Estimated by a model fitted to DFT

film of Pt<sub>2</sub>B(10-10) on WN(10-12) by surrogate r2SCAN+rVV10 => work of separation 4.3 J/m²
R3c Ag3AsS3(11-20) on Fm-3m CoO(100) by surrogate r2SCAN+rVV10 => work of separation 0.8 J/m²
C2/m CuAl(001) on Fm-3m YSb(100) by surrogate r2SCAN+rVV10 => work of separation 1.6 J/m²
film of Ta<sub>5</sub>N<sub>6</sub>(0001) on Sb(0001) by surrogate r2SCAN+rVV10 => work of separation 1.7 J/m²